Estimates for ideal, clean interfaces

[ML-r2SCAN+rVV10] I4/mcm Ta2Ni(101) on P21/c Ca3WO6(10-1) (remark: this method failed a lab check: work of separation): work of separation = 2.24 J/m²
[ML-r2SCAN+rVV10] hexagonal ZrB2(0001)/cubic AlSb(111)A interface (remark: this method failed a lab check: work of separation): work of separation = 2.88 J/m²
[ML-r2SCAN+rVV10] rutile IrO2(110)/trigonal CaMg2N2(0001) interface (remark: this method failed a lab check: work of separation): work of separation = 1.79 J/m²
[ML-r2SCAN+rVV10] tetragonal NbP(001)/cubic BaSe(100) interface (remark: this method failed a lab check: work of separation): work of separation = 1.4 J/m²
[ML-r2SCAN+rVV10] CrB-type NiB(010)/rhombohedral SrNiF6(11-20) interface (remark: this method failed a lab check: work of separation): work of separation = 1.92 J/m²
[ML-r2SCAN+rVV10] cubic Laves phase ZrW2(110)/tetragonal CuAlS2(110) interface (remark: this method failed a lab check: work of separation): work of separation = 2.78 J/m²
[ML-r2SCAN+rVV10] cubic NbO(100)/monoclinic Ir4Si5(001) interface: work of separation = 3.73 J/m²
[ML-r2SCAN+rVV10] CsCl-type SmRh(100)/body-centered tetragonal In(101) interface: work of separation = 2.91 J/m²